Estimated by a model fitted to DFT

compound  symmetry  system  functional  remark  result
zinc-blende GaSb  -  Re_Ga substitutional defect immediately neighbouring the Al-on-Ga substitution  estimated HSE06  shallow levels aren't counted  E(+2/+1) − E_VBM 0.05 eV
bulk 2H-WSe2  -  extra Li atom between lattice sites directly beside substitutional Sr on the W site  ML-estimated HSE06  shallow levels aren't counted  -1/-2 charge-state transition energy above the VBM 0.86 eV
α-quartz SiO2  -  Hf on Si's site next to I on O's site  estimated HSE06  shallow levels aren't counted  +2/+1 level, VBM-referenced 0.96 eV
wurtzite AlN  -  Mg_Al substitution paired with a Sc atom occupying an Al site  ML-predicted HSE06  shallow levels aren't counted  0/-1 charge-state transition energy above the VBM 0.72 eV
rhombohedral LaAlO3  R-3c  B occupying one La site immediately neighbouring substitutional Nb on the La site  estimated HSE06  shallow levels aren't counted  +4/+3 charge-state transition energy above the VBM 0.12 eV
CuAu-I ordered InGaAs2  P-4m2  Ge_In substitution paired with a Nb atom occupying a Ga site, an ordered alloy  ML-estimated HSE06  shallow levels aren't counted  location of ε(+3/+1) above the valence band edge 0.07 eV
wurtzite GaN  P63mc  Li_Ga-Ni_Ga complex  estimated HSE06  shallow levels aren't counted  transition level above valence band (-2/-3) 2.09 eV
β-Ga2O3  C2/m  complex of As substituting for Ga and a Zr_Ga substitution  ML-HSE06  shallow levels aren't counted  location of ε(+3/+1) above the valence band edge 2.49 eV
hexagonal GeO2  -  Mg on the Ge site paired with P on the Ge site  ML-predicted HSE06  shallow levels aren't counted  ε(+2/+1) above the valence band maximum 0.33 eV
rutile SnO2  -  nearest-neighbor pair of a lithium atom at an interstitial site and a lithium atom occupying a tin site  surrogate HSE06  shallow levels aren't counted  (0/-1) level measured from the valence band maximum 0.9 eV
4H-SiC  -  single F atom replacing Si paired with substitutional Cl on the C site at nearest-neighbour distance  ML-estimated HSE06  shallow levels aren't counted  transition level above valence band (0/-1) 2.85 eV
InGaZnO4  P2/m  Si_In-Mn_i pair, an ordered alloy  ML-estimated HSE06  shallow levels aren't counted  thermodynamic +4/+3 level above the valence band 0.75 eV
bixbyite In2O3  -  substitutional calcium on the indium sublattice next to interstitial fluorine  ML-estimated HSE06  shallow levels aren't counted  ε(0/-1) above the valence band maximum 0.9 eV
zinc-blende InP  -  one Be atom in an interstitial position in the first coordination shell of Ta at a site normally held by In  ML-HSE06  shallow levels aren't counted  +2/+1 charge-state transition energy above the VBM 1.25 eV
diamond cubic Si  Fd-3m  interstitial Mn next to interstitial O  ML-HSE06  shallow levels aren't counted  position of the +2/+1 level above the VBM 0.2 eV
zinc-blende GaP  -  P monovacancy adjacent to a single F atom replacing P  ML-predicted HSE06  shallow levels aren't counted  -2/-3 level, VBM-referenced 2.2 eV
baddeleyite-type HfO2  -  substitutional Al on the Hf sublattice next to P in place of one Hf atom  ML-estimated HSE06  shallow levels aren't counted  ε(-2/-4) referenced to the valence band edge 5.24 eV
h-BN  P63/mmc  Ca at a site normally held by B with one Zr atom in place of a host B atom as its nearest neighbour  surrogate HSE06  shallow levels aren't counted  thermodynamic -1/-2 level above the valence band 5.12 eV
θ-Al2O3  -  Cl on O's site next to Sb on Al's site  estimated HSE06  shallow levels aren't counted  +1/-1 level relative to the VBM 5.46 eV
zinc-blende SiGe  -  interstitial Cu beside S replacing a Ge atom, an ordered alloy  ML-HSE06  shallow levels aren't counted  +1/0 ionization level above the VBM 0.96 eV
HfZrO4  Pc  Re on the Hf sublattice and C at a site normally held by O side by side, an ordered alloy  ML-estimated HSE06  shallow levels aren't counted  E(-2/-3) − E_VBM 4.84 eV
beta-Si3N4  -  In_Si-Li_i complex  ML-predicted HSE06  shallow levels aren't counted  energy of the 0/-2 transition above the valence band top 5.06 eV
2H-MoS2  P63/mmc  Cu on Mo's site next to interstitial Ni  ML-estimated HSE06  shallow levels aren't counted  transition level above valence band (-1/-2) 1.02 eV
monoclinic ZrO2  -  F on the O sublattice as a nearest neighbour of interstitial Fe  surrogate HSE06  shallow levels aren't counted  transition level above valence band (+1/0) 4.79 eV
Si2N2O  Cmc21  one Cl atom in place of a host O atom and the C_N substitutional defect on neighbouring sites  ML-estimated HSE06  shallow levels aren't counted  transition level above valence band (+1/0) 1.72 eV
zinc-blende ZnS  -  nearest-neighbor pair of a vacant S site and S replacing a Zn atom  ML-HSE06  shallow levels aren't counted  thermodynamic -1/-2 level above the valence band 2.58 eV
cubic diamond (C)  -  one N atom in an interstitial position adjacent to N occupying one C site  surrogate HSE06  shallow levels aren't counted  +1/0 level, VBM-referenced 0.99 eV
C-type Y2O3  -  carbon interstitial beside substitutional sodium on the yttrium sublattice  ML-HSE06  shallow levels aren't counted  transition level above valence band (+2/0) 3.12 eV
c-BAs  -  single F atom replacing As directly beside substitutional Na on the B site  ML-HSE06  shallow levels aren't counted  transition level above valence band (0/-1) 1.22 eV
bulk 2H-WS2  -  As_W-Ca_W pair  ML-predicted HSE06  shallow levels aren't counted  -2/-3 level, VBM-referenced 1.39 eV
fluorite CeO2  -  P-on-O substitution and In on the Ce sublattice on neighbouring sites  surrogate HSE06  shallow levels aren't counted  ε(+2/0) − E_V 2.18 eV
hexagonal La2O3  -  potassium on the lanthanum site next to an extra, interstitial nickel atom  ML-HSE06  shallow levels aren't counted  transition level above valence band (0/-1) 2.55 eV